Hg0.6875Mg0.3125S/In0.5625Al0.4375As on ZnTe(001) was studied in ML-HSE06 + spin-orbit coupling, where its estimated bandgap of In0.5625Al0.4375As equals 1.03 eV.

the Si1−xGex (x = 0.375)/Hg0.3125Zn0.6875S0.0625Se0.9375 heterojunction, (001) orientation, at the in-plane lattice constant of AlAs0.9375P0.0625 was studied in ML-HSE06 + spin-orbit coupling, where its estimated bandgap of Hg0.3125Zn0.6875S0.0625Se0.9375 equals 1.27 eV.